These calculated values have been blurred a little, so none is exact.

Result for Pb substituting for Ge or Si at the Ge/Si(111) heterointerface (1.95 × 10¹⁴ atoms per square centimeter), approximate DFT-HSE06 level, interfacial segregation energy (Ge bulk reference): -0.10 eV.
Based on approximate r2SCAN+rVV10, the interfacial cleavage energy for TiAl(101) on Ga2O3(100) (β-gallia type) (remark: this method failed its lab check) is estimated at about 1.01 J/m^2.
Within the approximate DFT-HSE06 approximation, the (+4/+1) charge transition level above the VBM for N_O-H_i in MgO (remark: N_O–H_i(+4) may not be converged) takes the value about 0.07 eV.
Q: What is the approximate DFT-HSE06 dopant energy at the interface relative to that in bulk In0.5Ga0.5P for O in place of P at the interface of In0.5Al0.5P on In0.5Ga0.5P(001) (1.55×10¹⁴ per cm²)? A: about -0.84 eV.
Q: What is the approximate r2SCAN (Ansatz, unrelaxed, k points: 4) electron SBH shift for silicon contacted by amorphous Ti0.50Si0.50 (sample 26) with B in place of Si at site 2 of plane 4 (4 neighboring Si atoms)? A: about 0.8 eV.
Question: For Al_Zn-Cl_Te in ZnTe (remark: the host may rearrange around Al_Zn–Cl_Te(0); Al_Zn–Cl_Te can rearrange into a lower defect), what is the (+2/0) charge transition level above the VBM in approximate DFT-r2SCAN? Answer: about 0.87 eV.
If you need the highest transition state energy for dopant hopping for V_Be-mediated Cd_Be diffusion in wurtzite BeO (doubly negative), approximate DFT-HSE06 gives 1.0 eV.
Q: What is the approximate DFT-HSE06 binding energy (> 0 is attractive) for Mg_In^{×} + F_i^{×} → (Mg_In-F_i)^{×} for Mg_In-F_i in bixbyite In2O3 (remark: Mg_In–F_i(0) can rearrange into a lower defect; Mg_In–F_i can rearrange into a lower defect; F_i can rearrange into a lower defect)? A: 0.48 eV.
The approximate DFT-HSE06 functional places the ΔE for impurity transfer (bulk Si → bulk Si0.75Ge0.25) for N replacing Ge or Si at the interface between Si0.75Ge0.25 and the Si(110) substrate (1.19 × 10¹⁴ atoms per square centimeter) (remark: another sort of site lies lower; the alloy is an ordered stand-in) at about -0.31 eV.
With the approximate DFT-r2SCAN functional, the W_sep (unrelaxed) for Zr3Lu on amorphous HfO2 (remark: a learned potential made the glass) works out to 3.58 J/m^2.
Property: conduction band offset Ec(BiI3) − Ec(PtSeTe); system: a BiI3/PtSeTe heterobilayer; approximate r2SCAN+rVV10 with HSE06 band edges value: -1.4 eV.
In the approximate r2SCAN+rVV10 with HSE06 band edges description of TiO2(101) (I4_1/amd) grown on monoclinic LaNbO4(010), the valence band offset Ev(TiO2) − Ev(LaNbO4) is about 0.23 eV.
